Ga2GeO5 (Cmcm), Vac_Ge, defect formation energy minimized over growth conditions by ML-r2SCAN with HSE06 band edges (remark: further charges may be stable) → E_f(q = +1, E_F = E_VBM) 4.10 eV
CaLaSi4N7 (P63mc) by ML-HSE06 → predicted smallest direct band-gap energy E_g,dir 4.05 eV